crystal; symmetry; system; method; remark; result
TbRh2Ge2; I4/mmm; -; ML-r2SCAN; without LO-TO splitting; highest optical phonon frequency at Γ 278 1/cm
hexagonal AlN(11-20)/layered LiNbO2(0001) heterointerface; -; -; ML-r2SCAN+rVV10 with HSE06 band edges; -; valence band offset (film relative to the substrate) -4.18 eV
a-AlSiOxNy (Al:Si = 70:30, O:N = 66:34); -; -; ML-r2SCAN; a learned potential made the glass; formation energy -2.36 eV per atom
GaN(10-10)/Ba interface; -; -; ML-r2SCAN; -; interfacial energy 0.48 J/m²
Sr6TiO8; Fm-3m; -; ML-r2SCAN; -; optical dielectric constant calculated with r2SCAN 3.52
MnCoGa2; I4/mmm; neutral Co vacancy, Co-rich; ML-r2SCAN; -; energy of formation 0.40 eV
BaLa5Ga3; I4/mmm; -; ML-r2SCAN; -; E_f -0.43 eV per atom
ScRhCu6; Pmm2; -; ML-r2SCAN; -; shear modulus 47.5 GPa
Cu(111) on Ti-terminated Ti2AlC(0001) (211 MAX structure); -; -; ML-r2SCAN+rVV10; this method failed a lab check; interfacial cleavage energy 4.30 J/m²
sodium hafnate; C2/c; -; ML-r2SCAN; -; electron effective mass m* 0.56 m₀
amorphous Al52Si37Co11 oxide; -; -; ML-r2SCAN+rVV10; a learned potential made the glass; formation energy -2.98 eV per atom
a-Al2O3 with a largely disordered PbRh metal gate; -; -; ML-r2SCAN; "a learned potential made the glass; this method failed a lab check"; gate electrode EWF 4.25 eV
a-Ge3S74Se19Te4; -; -; ML-r2SCAN; a learned potential made the glass; DC dielectric constant 5.84
Ag2NiZnSb2; F-43m; -; ML-r2SCAN; -; predicted band gap 0.00 eV
Hf3Te; C2/m; -; ML-HSE06; -; predicted band gap 0.00 eV
a-Fe49S41Se10; -; -; ML-r2SCAN; a learned potential made the glass; DC dielectric constant 14.0